Machine-learning estimates, not calculations

| Formula | Method | Remark | Ideal work of separation (W_sep) [J m-2] |
|---|---|---|---|
| cubic SrS(100) grown on zinc-blende BeTe(100) | ML-r2SCAN+rVV10 | - | 0.72 |
| rhombohedral GaF3(11-20) grown on trigonal SrMg2As2(10-11) | ML-r2SCAN+rVV10 | - | 0.96 |
| tetragonal BaNb7O9(001) grown on hexagonal Ta2GaC(0001) | ML-r2SCAN+rVV10 | - | 2.03 |
| cubic TbHg(100) grown on cubic Ta3Al2C(100) | ML-r2SCAN+rVV10 | - | 3.55 |
| monoclinic TaSe3(10-2) grown on tetragonal CrO2(101) | ML-r2SCAN+rVV10 | - | 0.76 |
| WC-type ZrTe(11-20) grown on orthorhombic AuSn4(010) | ML-r2SCAN+rVV10 | - | 1.13 |
| cubic K2PtCl6(111) grown on rhombohedral YOF(01-12) | ML-r2SCAN+rVV10 | - | 0.46 |
| γ′-Cu3Al(100) grown on rhombohedral Ga2O3(10-11) | ML-r2SCAN+rVV10 | this method failed a lab check: work of separation | 2.11 |
| tetragonal Nb3Si2(100) grown on orthorhombic Pt2Ge3(201) | ML-r2SCAN+rVV10 | - | 3.28 |
| P21/m Pt6Si5(001) on P-3m1 BaMg2Bi2(10-11) | ML-r2SCAN+rVV10 | this method failed a lab check: work of separation | 1.43 |
| orthorhombic Mo2C(010) grown on cubic LaRu2(111) | ML-r2SCAN+rVV10 | - | 3.71 |
| R-3m RbDyO2(10-11) on Pnma Sr2Sn(001) | ML-r2SCAN+rVV10 | - | 0.91 |
| tetragonal NbAs(101) grown on hexagonal AlN(10-10) | ML-r2SCAN+rVV10 | this method failed a lab check: work of separation | 1.58 |
| tetragonal Sr2Nb5O9(001) grown on cubic LiCl(100) | ML-r2SCAN+rVV10 | this method failed a lab check: work of separation | 0.85 |
| tetragonal Y2BiO2(001) grown on tetragonal HfO2(100) | ML-r2SCAN+rVV10 | this method failed a lab check: work of separation | 1.61 |
| orthorhombic Pd2B(010) grown on L12 NbRh3(100) | ML-r2SCAN+rVV10 | - | 4.02 |